Machine-learning estimates, not calculations

| crystal | method | remark | work per unit area to separate the interface into two free surfaces [J m-2] |
|---|---|---|---|
| film of monoclinic Sr$_2$Ru$_3$O$_{10}$(100) on orthorhombic IrSi(101) | estimated r²SCAN+rVV10 | - | 1.3 |
| film of tetragonal WSi$_2$(001) on trigonal BaMg$_2$As$_2$(0001) | estimated r²SCAN+rVV10 | this method failed a lab check: work of separation | 1.27 |